Estimates for ideal, clean interfaces

{"compound": "cubic CoGa(110)/trigonal ZrS2(0001) junction", "method": "surrogate r²SCAN+rVV10", "remark": "this method failed a lab check: work of separation", "work of interfacial separation [J/m2]": 0.68}
{"compound": "inverse perovskite Ti3InN(111)/α-Al(111) junction", "method": "surrogate r²SCAN+rVV10", "work of interfacial separation [J/m2]": 2.95}
{"compound": "rhombohedral KNdTe2(10-11)/tetragonal La2Pd2O5(100) junction", "method": "surrogate r²SCAN+rVV10", "work of interfacial separation [J/m2]": 0.91}
{"compound": "Pnma SrNbO3(010) on F-43m InP(100)", "method": "surrogate r²SCAN+rVV10", "remark": "this method failed a lab check: work of separation", "work of interfacial separation [J/m2]": 1.68}